ML-r²SCAN+rVV10 predicts that 3C-Ag(111) grown on rhombohedral gallium oxide (10-11), coincidence cell 2 (remark: this method failed a lab check) has a work of separation of 1.08 J/m².
ML-r²SCAN with HSE06 band edges gives Zn on Sr's site in Sr2ZnO3 in Pnma (remark: further charges may be stable) a transition level above valence band (+1/0) of 0.69 eV.